NaSi₂P₃O₁₂ (No. 167) by ML-r2SCAN meta-GGA -> hole mass (along c) 4 m_e
InRbP₂O₇ (No. 14), at 300 K by ML-r2SCAN meta-GGA -> tunnelling percent of conductivity 35
Sc₂K₂Ge₂Te₄O₃ (No. 19) by ML-r2SCAN+U -> Young's modulus 39 GPa
Al₂Pd₄Y₃ (No. 12) by ML-r2SCAN meta-GGA -> plasmonic quality −ε1/ε2 at 633 nm 0.7
U4Sb3AsS16 (P1) by ML-r2SCAN+rVV10 shifted to the HSE06 gap -> predicted onset above band gap 0.10 eV
OsCdCl₆ (No. 12) by ML-r2SCAN+rVV10 shifted to the HSE06 gap -> refractive index at 589 nm 2.2
ZnF₂ (No. 225) by ML-r2SCAN shifted to the HSE06 gap -> predicted onset above band gap 0.98 eV
CuMgTe₂ (No. 10) by ML-r2SCAN+rVV10 -> vibrational free energy (100 K) 16 meV/atom
H₃BeAlSi₂O₈ (No. 18) by ML-r2SCAN meta-GGA -> largest longitudinal d 1 pC/N
Ga₂SbSe₄ (No. 126) by ML-r2SCAN+rVV10 shifted to the HSE06 gap -> refractive index at long wavelengths 2.9
PtCoMg₂Sb₂ (No. 62) by ML-r2SCAN meta-GGA -> log moment slope with log volume 2.5
Cu2HgSiS4 (Pmn21) by ML-r2SCAN+rVV10 -> predicted least direct gap 0.7 eV
GaMgSbTe (No. 160) by ML-r2SCAN+rVV10 and r2SCAN -> size of hydrostatic d 0.4 pC/N
Li₂CsBrCl₂ (No. 63) by ML-r2SCAN+rVV10 -> predicted gap slope with log volume -3.7 eV
MoCo₁₂Sc₂P₉ (No. 156) by ML-r2SCAN meta-GGA -> universal anisotropy index 0.05
AlMn₂Sc₃ (No. 10) by ML-r2SCAN meta-GGA -> density 3.9 g/cm³
NbTi₂NdSe₄S₂ (No. 6) by ML-r2SCAN meta-GGA -> absorption of a small sphere in water (400 to 700 nm) 12 μm²/μm³
MgO–HfO₂ glass (64 mol% MgO, 36 mol% HfO₂) by ML-r2SCAN with HSE06's shift (remark: a learned potential made the glass; this method failed a lab check) -> refractive index at 633 nm 1.87
Y₉SmCu₃Ba₄ (No. 223) by ML-r2SCAN meta-GGA -> vibrational free energy (600 K) -247 meV/atom
trigonal Ta₂N(0001)/hexagonal MoSe₂(0001) interface by ML-r2SCAN+rVV10 -> shortest distance across 2.6 Å
PtAg₈Mn₇Y₃₂ (No. 14) by ML-r2SCAN meta-GGA -> permittivity at 633 nm (ε2) 16
Hf₂Sc₃B₄N₃ (No. 194) by ML-r2SCAN meta-GGA -> lowest plasma frequency 2.6 eV
InLaBaS₄(201) surface (No. 11) by ML-r2SCAN meta-GGA -> predicted gap at face 2.1 eV
NbAg₃Se₂S₂ (No. 35), vacancy on the selenium sublattice, in the growth that favours it most by ML-r2SCAN with HSE06 band edges (remark: further charges may be stable) -> formation energy with Fermi level at valence band top (charge 0) 2.3 eV